ML-r2SCAN+rVV10 predicts that Al2CS(110) (Pna21) has an E_vac − E_VBM of 5.01 eV.
ML-r2SCAN+rVV10 predicts that monolayer BiOBr on Sn(100) has a Wad (unrelaxed) of 0.28 J/m2.
ML-r2SCAN+rVV10 gives Sc3MnSb4 (C2/m) a predicted energy gap of 0.00 eV.
ML-r²SCAN gives the (11-22) surface of WB2C2 (P-6m2) an electron work function of 4.69 eV.
ML-r2SCAN+D4 predicts that C12N2Br2F8(100) (P21/c) has an E_surf of 0.10 J/m2.
ML-r²SCAN predicts that Ca and Sn on each other's sites in Ca2Sn (Pnma) (charge: 0) has a formation energy of a close antisite pair of 4.21 eV.
ML-HSE06 predicts that the (010) surface of SrZrN2 (Aea2) (from the bulk band edges) has an E_vac − E_VBM of 3.40 eV.
ML-r2SCAN+rVV10 with HSE06 band edges gives Ru(0001) on YF3(001) (β-YF3 structure) an n-type barrier height of 4.31 eV.
ML-r2SCAN+U predicts that copper orthoborate (P6/m) (at 300 K) has a kL (no isotope scattering) of 4.1 W/m-K.
ML-r²SCAN predicts that Zr3Al3Na4O12Cl (P-43n) has a compression modulus of 62 GPa.
ML-r2SCAN+rVV10 gives the (0001) surface of K2BaO2 (P-3m1) an E_vac − E_VBM of 1.44 eV.
ML-r2SCAN+rVV10 with HSE06 band edges predicts that copper-site magnesium (MgCu) in CuYBaTe3 (Cmcm) (remark: further charges may be stable) has a trap level Et − Ev (+1/0) of 1.10 eV.